Machine-learning estimates, not calculations

{"formula": "wurtzite GaN", "case": "W_Ga–Lu_Ga complex", "xc": "surrogate HSE06", "binding energy Eb (EF = Ev + Eg/2, isolated defects minus complex) [eV]": 0.16}
{"formula": "LiTaO3", "sg": "R3c", "case": "In migration by the interstitial mechanism, rhombohedral, charge +3", "xc": "ML-predicted r²SCAN", "migration barrier [eV]": 2.34}
{"formula": "wurtzite AlN", "case": "Cl_i–Sr_Al complex", "xc": "estimated HSE06", "binding energy Eb (Sr_Al⁻ + Cl_i⁰ → (Sr_Al–Cl_i)⁻, isolated defects minus complex) [eV]": 0.67}
{"formula": "β-Ga2O3", "case": "interstitial vanadium diffusion, 5+ charge state", "xc": "surrogate r²SCAN", "migration barrier [eV]": 1.14}
{"formula": "wurtzite BeO", "case": "Ge_i migration, 4+ charge state", "xc": "ML-r²SCAN", "migration barrier [eV]": 2.76}
{"formula": "baddeleyite (ZrO2)", "case": "Be_i–Ta_Zr complex", "xc": "ML-predicted HSE06", "remark": "shallow levels aren't counted", "(3+/+) defect level above the top of the valence band [eV]": 4.02}
{"formula": "diamond (C)", "case": "N_i–Li_C complex", "xc": "ML-predicted HSE06", "binding energy Eb (Li_C⁻ + N_i⁰ → (Li_C–N_i)⁻, isolated defects minus complex) [eV]": 4.49}
{"formula": "hexagonal La2O3", "sg": "P-3m1", "case": "N_i–Ni_La complex", "xc": "surrogate HSE06", "remark": "shallow levels aren't counted", "(3−/4−) defect level above the top of the valence band [eV]": 4.53}
{"formula": "c-Si", "case": "I_Si–Au_Si complex", "xc": "surrogate HSE06", "binding energy Eb (Au_Si⁰ + I_Si²⁺ → (Au_Si–I_Si)²⁺, isolated defects minus complex) [eV]": 1.86}
{"formula": "tungstenite (WS2)", "sg": "P63/mmc", "case": "P_W–Nb_W complex", "xc": "estimated HSE06", "binding energy Eb (Nb_W⁻ + P_W⁰ → (Nb_W–P_W)⁻, isolated defects minus complex) [eV]": 0}
{"formula": "wurtzite zinc monoxide", "sg": "P6₃mc", "case": "Zn self-interstitial next to B replacing Zn", "xc": "estimated HSE06", "binding energy Eb (p-type limit, EF = Ev, isolated defects minus complex) [eV]": -0.15}
{"formula": "theta-Al2O3", "sg": "C2/m", "case": "Ag on Al's site next to C on Al's site", "xc": "surrogate HSE06", "binding energy Eb (Ag_Al²⁻ + C_Al⁻ → (Ag_Al–C_Al)³⁻, isolated defects minus complex) [eV]": -0.07}
{"formula": "zinc-blende InP", "sg": "F-43m", "case": "Ta on In's site next to interstitial Mn", "xc": "ML-estimated HSE06", "binding energy Eb (Ta_In⁺ + Mn_i⁰ → (Ta_In–Mn_i)⁺, isolated defects minus complex) [eV]": 0.56}
{"formula": "Si3N4", "sg": "P63/m", "case": "Zr migration by the interstitial mechanism, β-phase, charge 0", "xc": "ML-HSE06", "migration barrier [eV]": 0.7}
{"formula": "zinc-blende GaAs", "sg": "F-43m", "case": "C_i–Be_Ga complex", "xc": "ML-estimated HSE06", "remark": "shallow levels aren't counted", "(+/0) defect level below the bottom of the conduction band [eV]": 0.89}
{"formula": "baddeleyite-type HfO2", "case": "O_i–Fe_i complex", "xc": "estimated HSE06", "binding energy Eb (Fe_i³⁺ + O_i⁺ → (Fe_i–O_i)⁴⁺, isolated defects minus complex) [eV]": 0.07}